These calculated values have been blurred a little, so none is exact

At the approximate HSE06 level, K interstitial [+1] in SiGe (ordered zinc-blende) shows an activation energy for migration (in all three dimensions) of 1.33 eV.

At the approximate HSE06 level, a Ca atom occupying an Al site next to a Mg_Al substitution in wurtzite AlN shows a binding energy in the neutral charge state of 1.18 eV.

According to approximate HSE06, the Sn_Ga-V_Ga pair in β-Ga2O3 (remark: Sn_Ga–v_Ga can rearrange into a lower defect) has a E(0/-2) − E_VBM of 1.05 eV.

According to approximate HSE06, Hf in interstitial configuration [+4] in Al2O3 (corundum) (remark: 1 of the search's elastic bands or relaxations gave no result, which could hide a lower path) has a hopping barrier for long-range diffusion (in all three dimensions) of 3.95 eV.

At the approximate HSE06 level, a nearest-neighbor pair of a vacant S site and substitutional F on the S sublattice in molybdenite (MoS2) (space group P63/mmc) (remark: at or just beyond a band edge in HSE06) shows a transition level above valence band (-1/-2) of 1.91 eV.

According to approximate HSE06, Y substituting for Zr beside a Si atom occupying a Zr site in monoclinic ZrO2 has a binding energy (positive if they attract) (Si_Zr(+1) + Y_Zr(-1) → Si_Zr–Y_Zr(0)) of 0.11 eV.

At the approximate HSE06 level, Pt substituting for Si adjacent to Bi substituting for Si in diamond cubic Si (space group Fd-3m) shows a binding energy with pair and constituents neutral of 0.74 eV.

According to approximate HSE06, Sc on the Hf sublattice paired with Y at a site normally held by Zr at nearest-neighbour distance in HfZrO4 (space group Pc) (an ordered alloy) has a binding energy at E_F = the conduction band's bottom of -0.66 eV.

According to approximate HSE06, a nearest-neighbor pair of an extra, interstitial copper atom and tin substituting for silicon in α-quartz SiO2 (space group P3221) has a binding energy of the +2 complex of 0.65 eV.

According to approximate r2SCAN, the +1 state of the Bi_Si–V_Si complex in SiC (space group P63mc) (4H, unpaired electrons: 2) has a diffusion barrier (within the (0 0 1) plane) of 6.26 eV.

According to approximate HSE06, a N_O substitution in bixbyite Y2O3 has a transition level above valence band (0/-1) of 2.07 eV.

At the approximate HSE06 level, Ag interstitial carrying total charge +1 in BN (hexagonal) shows a migration barrier (within the (0 0 1) plane) of 0.13 eV.

According to approximate HSE06, the Si_Hf-H_i pair in monoclinic HfO2 has a binding energy (positive if they attract) (Si_Hf(0) + H_i(+1) → Si_Hf–H_i(+1)) of 0.79 eV.

According to approximate HSE06, F on O's site next to a vacancy of O in quartz-type GeO2 (remark: F_O–v_O(+3) may not be converged) has a +3/+1 transition level relative to the CBM (downward) of 3.15 eV.

According to approximate HSE06, a nearest-neighbor pair of an O vacancy and a vacancy on the O site in rutile TiO2 (remark: sensitive to the host's soft mode) has a E_B (neutral) of 0.02 eV.

According to approximate HSE06, Ca on Ga's site in hexagonal GaN has a transition level above valence band (+1/0) of 0.42 eV.

According to approximate HSE06, La on Hf's site next to Si on Hf's site in zircon-type HfSiO4 (remark: the host may rearrange around Si_Hf(+2)) has a binding energy (positive if they attract) (La_Hf(0) + Si_Hf(+2) → La_Hf–Si_Hf(+2)) of 1 eV.

At the approximate HSE06 level, C on O's site next to Hf on In's site in bixbyite In2O3 shows a binding energy, neutral complex from neutral partners of -0.01 eV.

According to approximate HSE06, an empty O lattice site adjacent to one Ca atom in place of a host La atom in rhombohedral LaAlO3 has a defect-pair binding energy for Ca_La(0) + v_O(+2) → Ca_La–v_O(+2) of 0.3 eV.

At the approximate HSE06 level, the Te-on-Sb substitution immediately neighbouring one Te atom in place of a host Sb atom in zinc-blende GaSb (space group F-43m) shows a binding energy with pair and constituents neutral of -0.15 eV.

At the approximate r2SCAN level, O on interstitial sites in the -2 charge state in ZnTe (space group F-43m) (zinc-blende) shows a migration enthalpy (in all three dimensions) of 1.27 eV.

According to approximate HSE06, the 1NN complex of a vacancy left by a missing Si atom with one P atom in place of a host Si atom in beta-Si3N4 (remark: the host may rearrange around P_Si–v_Si(-2); P_Si–v_Si can rearrange into a lower defect; v_Si can rearrange into a lower defect) has a complex binding energy for total charge -2 of 2.03 eV.

At the approximate HSE06 level, Al substituting for La and substitutional Al on the La site on neighbouring sites in hexagonal La2O3 (remark: some electrons of Al_La–Al_La(-2) may be the host's own) shows a binding energy of the -2 complex of -0.06 eV.

At the approximate HSE06 level, a single P atom replacing Si as a nearest neighbour of the F-on-O substitution in sinoite (Si2N2O) shows a charge transition level (+2/+1) below the conduction band minimum of 4.77 eV.